Values estimated by a neural network for real and hypothetical materials:

Calculations on a (010)-oriented surface of Ag$_3$PSe$_4$ [Pmn2$_1$] with ML-r2SCAN+rVV10 yield an ionisation energy of 5.35 eV. Calculations on SrNbP [Pm] with ML-DFT-r2SCAN yield an electron-phonon resistivity at 300 K of 59 μΩ·cm.